Values estimated by a neural network.

Ge0.9375Sn0.0625/Hg0.1875Mg0.8125S0.4375Te0.5625 on InP(110) by ML-HSE06 + SOC (remark: this method failed a lab check) -> VBO (first layer − the second layer) 1.30 eV
interface of Ga0.8125In0.1875As with In0.125Al0.6875Ga0.1875As0.125P0.875, coherently strained to (001)-oriented In0.875Al0.125As by ML-HSE06 + SOC (remark: this method failed a lab check) -> VBO (first layer − the second layer) 0.48 eV
interface of Ga0.4375In0.5625Sb with In0.375Al0.625As0.75Sb0.25, coherently strained to (001)-oriented In0.25Al0.75Sb by ML-HSE06 + SOC (remark: this method failed a lab check) -> VBO (first layer − the second layer) 0.47 eV
interface of Al0.5625Ga0.4375As0.8125Sb0.1875 with In0.5Al0.0625Ga0.4375P, coherently strained to (001)-oriented AlAs0.875Sb0.125 by ML-HSE06 + SOC (remark: this method failed a lab check) -> VBO (first layer − the second layer) 0.41 eV
interface of Ir0.25Si0.75 with Si, coherently strained to (001)-oriented GaAs by ML-HSE06 + SOC (remark: this method failed a lab check) -> VBO (first layer − the second layer) -0.02 eV
In0.25Ga0.75As0.25Sb0.75/Al0.375Ga0.625Sb on In0.3125Ga0.6875As(001) by ML-HSE06 + SOC (remark: this method failed a lab check) -> VBO (first layer − the second layer) 0.05 eV
interface of Al0.3125Ga0.6875As0.0625P0.9375 with GaP, coherently strained to (110)-oriented GaAs0.625P0.375 by ML-HSE06 + SOC (remark: this method failed a lab check) -> VBO (first layer − the second layer) -0.16 eV
In0.3125Ga0.6875As/In0.875Ga0.125As on InP(001) by ML-HSE06 + SOC (remark: this method failed a lab check) -> VBO (first layer − the second layer) -0.04 eV
interface of Hg0.25Zn0.75S0.125Te0.875 with Ga0.5625Al0.4375Sb, coherently strained to (001)-oriented Zn0.75Cd0.25Se by ML-HSE06 + SOC (remark: this method failed a lab check) -> VBO (first layer − the second layer) -0.53 eV
interface of MgSe0.75S0.25 with In0.1875Al0.5625Ga0.25As0.875Sb0.125, coherently strained to (001)-oriented InP by ML-HSE06 + SOC (remark: this method failed a lab check) -> VBO (first layer − the second layer) -1.91 eV
interface of Ga0.125Al0.875P with GaP, coherently strained to (001)-oriented GaAs by ML-HSE06 + SOC (remark: this method failed a lab check) -> VBO (first layer − the second layer) -0.54 eV
interface of In0.75Al0.1875Ga0.0625As0.75Sb0.25 with GaSb0.875As0.125, coherently strained to (001)-oriented InAs by ML-HSE06 + SOC (remark: this method failed a lab check) -> VBO (first layer − the second layer) -0.41 eV